ML estimates for materials that may not exist (not first-principles results)

## film of Ni (111) on Hf-terminated HfB2 (0001)
ML-r2SCAN+rVV10 results
remark: this method failed a lab check
ideal work of separation: 5.37 J/m^2

## TiRh3/ZnS (110) interface
ML-r2SCAN with HSE06 band edges results
remark: this method failed a lab check
Ec − EF at the interface: 1.27 eV

## BaSrGaRuO6 [Pm]
ML-r2SCAN meta-GGA results
electron effective mass m*: 2.77 m_0

## a-SiO2/a-HfO2 (oxide layer: 50% Dy + 50% In)
ML-r2SCAN meta-GGA results
remark: a learned potential made the glass; this method failed a lab check; the HfO2 is largely crystalline
ΔVT: -0.249 V

## Al0.63Si0.32Hf0.05O1.69 glass
ML-r2SCAN+rVV10 results
remark: a learned potential made the glass
formation energy relative to the pure elements: -3.14 eV per atom

## Sb0.51In0.43Ag0.06 glass
ML-r2SCAN meta-GGA results
remark: a learned potential made the glass
static dielectric constant: 29.6

## amorphous Hf79Fe13La8 oxynitride with 13% N
ML-r2SCAN meta-GGA results
remark: a learned potential made the glass
static dielectric constant: 20.8

## Ge/Ge1−xSix (x = 0.0625) grown on GaAs(001)
ML-HSE06 with spin–orbit coupling results
remark: this method failed a lab check
valence band offset of the first layer with respect to the second layer: 0.05 eV

## Ti7Ga4O20 [Pccn, #56]
ML-HSE06 hybrid DFT results
estimated band-gap energy: 4.07 eV

## Pt6Co8Ga2K5S19 [Cm, #8]
ML-r2SCAN meta-GGA results
estimated band-gap energy: 0.09 eV

## Mg2Y2Pd [C2/m]
ML-r2SCAN meta-GGA results
enthalpy of formation: -0.39 eV per atom

## Sc6AcS4 [Cmcm], S migration by the interstitial mechanism, path: the easiest
ML-r2SCAN on a learned potential's paths results
migration energy ΔEm: 1.56 eV